Estimates for ideal, clean interfaces

ML-r2SCAN+rVV10 predicts that the orthorhombic ScAlN2(100) [wurtzite (11-20)]/tetragonal BaCu2O2(100) interface has a work of separation per unit area of 2.24 J m-2.
ML-r2SCAN+rVV10 gives the orthorhombic GeSe(001)/tetragonal SnO(001) interface a work of separation per unit area of 0.34 J m-2.
ML-r2SCAN+rVV10 predicts that the tetragonal SrMoO4(001)/α-Bi2Ti4O11(100) interface has a work of separation per unit area of 0.27 J m-2.
ML-r2SCAN+rVV10 predicts that the bcc V(100)/hexagonal Y5Ge3(10-10) interface has a work of separation per unit area of 2.84 J m-2.